Q: What does ML-r2SCAN+rVV10 with HSE06 band edges give for CuZn(110) on top of potassium bromide (110)?
A: The n-SBH is 2.6 eV.

Q: What does ML-r2SCAN+rVV10 with HSE06 band edges give for CuZn(110) on top of β-gallia-type alumina(100)?
A: The n-SBH is 3.0 eV.

Task: estimate the ML-r2SCAN+rVV10 with HSE06 band edges result for Ta(110) on HfSiO4(101) (zircon structure).
Answer: n-SBH 2.7 eV

Q: What does ML-r2SCAN+rVV10 with HSE06 band edges give for Ni(001) on Li3PO4(010) (lithiophosphate structure)?
A: The n-SBH is 4.1 eV.

Q: What does ML-r2SCAN+rVV10 with HSE06 band edges give for aluminum(111) on top of calcium zirconate (001)?
A: The n-SBH is 1.2 eV.

Q: What does ML-r2SCAN+rVV10 with HSE06 band edges give for Ru(0001) on Mg-ended KMgF3(001) (cubic perovskite structure)?
A: The n-SBH is 4.7 eV.

Q: What does ML-r2SCAN+rVV10 with HSE06 band edges give for Ni(111) on Ga2O3(010) (β-gallia structure)?
A: The n-SBH is 1.2 eV.

Q: What does ML-r2SCAN+rVV10 with HSE06 band edges give for niobium(110) on top of strontium molybdate (112)?
A: The n-SBH is 0.7 eV.

Q: What does ML-r2SCAN+rVV10 with HSE06 band edges give for palladium(001) on top of hafnium germanate (112)?
A: The n-SBH is 3.3 eV.

Q: What does ML-r2SCAN+rVV10 with HSE06 band edges give for zinc(0001) on top of calcium titanate (001)?
A: The n-SBH is 0.2 eV.

Task: estimate the ML-r2SCAN+rVV10 with HSE06 band edges result for RuAl(110) on TiO2-ended SrTiO3(001) (cubic perovskite structure).
Answer: n-SBH 0.3 eV

Task: estimate the ML-r2SCAN+rVV10 with HSE06 band edges result for nickel(111) on top of boron arsenide (110).
Answer: n-SBH 1.5 eV

Task: estimate the ML-r2SCAN+rVV10 with HSE06 band edges result for rhodium(001) on top of TiO2-terminated barium titanate (001).
Answer: n-SBH 0.4 eV

Q: What does ML-r2SCAN+rVV10 with HSE06 band edges give for gold(001) on top of Si-terminated lanthanum oxyorthosilicate (010)?
A: The n-SBH is 3.0 eV.

Q: What does ML-r2SCAN+rVV10 with HSE06 band edges give for gold(001) on top of niobium pentoxide (110)?
A: The n-SBH is 1.8 eV.

Task: estimate the ML-r2SCAN+rVV10 with HSE06 band edges result for palladium(111) on top of Sr-terminated strontium hafnate (101).
Answer: n-SBH 3.3 eV

Q: What does ML-r2SCAN+rVV10 with HSE06 band edges give for Ir(111) on SiC(10−10) (4H structure)?
A: The n-SBH is 1.9 eV.

Task: estimate the ML-r2SCAN+rVV10 with HSE06 band edges result for rhodium(111) on top of sodium tantalate (001).
Answer: n-SBH 0.7 eV

Q: What does ML-r2SCAN+rVV10 with HSE06 band edges give for thallium(0001) on top of magnesium fluoride (100)?
A: The n-SBH is 1.6 eV.

Task: estimate the ML-r2SCAN+rVV10 with HSE06 band edges result for nickel(001) on top of beryllium aluminate (100).
Answer: n-SBH 5.0 eV

Task: estimate the ML-r2SCAN+rVV10 with HSE06 band edges result for titanium aluminide (101) on top of β-silicon nitride-type silicon nitride (0001).
Answer: n-SBH 3.5 eV

Task: estimate the ML-r2SCAN+rVV10 with HSE06 band edges result for platinum(001) on top of Mg-terminated potassium magnesium fluoride (001).
Answer: n-SBH 5.6 eV

Q: What does ML-r2SCAN+rVV10 with HSE06 band edges give for Pt3Sn(111) on top of lithium fluoride (001)?
A: The n-SBH is 6.4 eV.

Q: What does ML-r2SCAN+rVV10 with HSE06 band edges give for CuAu(101) on top of baddeleyite-type hafnium oxide (001)?
A: The n-SBH is 1.9 eV.